ScCu2Ga on GaN(10-10) | ML-r²SCAN with HSE06 band edges (remark: this method failed a lab check) | barrier height ΦBn 0.75 eV
InSnBi in Pnma, (301) surface | ML-r²SCAN+rVV10 | work function φ 4.07 eV
monoclinic Ge5SbTe7 in #8 | ML-QSGW | estimated electronic band gap 0.31 eV
I4/mcm Ir3Si(101) on C2/c VS4(010) | ML-r²SCAN+rVV10 with HSE06 band edges (remark: this method failed a lab check) | barrier height ΦBn 1.12 eV